# Values estimated by a neural network for known or invented materials (not calculations)

ML-r²SCAN predicts that the (11-20) face of ScHf3N2 (No. 194) has a surface energy γ of 1.96 J/m2.

ML-r²SCAN predicts that In6Ga2Fe2SiW2 (No. 38) has an elastic shear modulus of 51 GPa.